Surrogate-model predictions for known or invented materials (not simulated directly)

Calculations on rhombohedral barium palladium germanide Ba2PdGe in R3m with ML-DFT-HSE06 yield a predicted band gap of 0.00 eV. With ML-r2SCAN+rVV10 with HSE06 band edges, we obtain for H_i in orthorhombic strontium magnesium arsenide Sr2MgAs2 in Cmc21 (under the most favorable growth conditions for the defect) (remark: further charges may be stable) a defect formation energy at mid-gap of 1.31 eV. Calculations on cubic B28C3N in I-43m with ML-B3LYP yield a predicted band gap of 0.55 eV. With ML-r2SCAN+rVV10, we obtain for bilayer SnBi2Se4 (remark: this method failed a lab check) an interfacial work of separation of 0.297 J m⁻².